Values estimated by a neural network for materials that may not exist

- aluminum tantalum oxide glass (Al₀.₆₁Ta₀.₃₉O₁.₈₉): ML-r2SCAN+rVV10 (remark: a learned potential made the glass) density 5.55 g/cm³
- orthorhombic Tm₂Cu₂O₅ (Pbam), at T = 300 K: ML-r²SCAN isotopically pure lattice thermal conductivity 5.2 W/(m K)
- InGaAs (In content 37.5%)/Al₀.₃₇₅Ga₀.₆₂₅As₀.₅₆₂₅Sb₀.₄₃₇₅ heterojunction, (001) orientation, at the in-plane lattice constant of GaAs: ML-HSE06 with spin–orbit coupling (remark: this method failed a lab check) hole barrier from the first layer into the second -0.28 eV
- orthorhombic PMoS₃I (Pmmn), (1 0 3) surface plane: ML-r2SCAN+rVV10 ionization energy 5.42 eV
- orthorhombic RbSbF₄ (Ama2): ML-r²SCAN hole mass 6.2 m_e
- tetragonal HfTc₂Si (P4₂/mmc), (2 1 1) surface plane: ML-r²SCAN work function 4.04 eV
- monoclinic InGa₃N₄ (Cm): ML-r²SCAN shear modulus 91 GPa
- Te-Ge-Sb-Si glass (30 at.% Ge, 7 at.% Sb and 6 at.% Si, balance Te): ML-r2SCAN+rVV10 (remark: a learned potential made the glass) density 5.34 g/cm³
- tetragonal SrCaMg₂I₄Cl₄ (I4̄): ML-r2SCAN+U+rVV10 formation energy -1.96 eV per atom
- In₀.₃₁₂₅Al₀.₆₈₇₅As₀.₀₆₂₅P₀.₉₃₇₅/In₀.₅₆₂₅Ga₀.₄₃₇₅As₀.₁₂₅P₀.₈₇₅ heterojunction, (001) orientation, at the in-plane lattice constant of GaAs: ML-HSE06 with spin–orbit coupling (remark: this method failed a lab check) electron barrier from the first layer into the second 0.00 eV
- tetragonal TlTi₄S₃ (I4/mmm), (1 0 0) surface plane: ML-r2SCAN+rVV10 work function 3.75 eV
- Ir(001)–GaPO₄(011̄2) interface: ML-r2SCAN+rVV10 with HSE06 band edges electron barrier 2.81 eV
- SrSiO₃(111̄)/Bi₄Te₃(101̄4) heterostructure: ML-r2SCAN+rVV10 with HSE06 band edges valence offset (film less substrate) -4.18 eV
- P4/mmm TiAl(101) on F-43m GaAs(110), fit 3: ML-r2SCAN+rVV10 with HSE06 band edges (remark: this method failed a lab check) electron barrier 0.45 eV
- Y11WF36 (P1): ML-HSE electronic permittivity 2.49
- NiF₂(100)/SiO₂(001) [I4̄2d], fit 2: ML-r2SCAN+rVV10 (remark: this method failed a lab check) work of separation 1.84 J/m²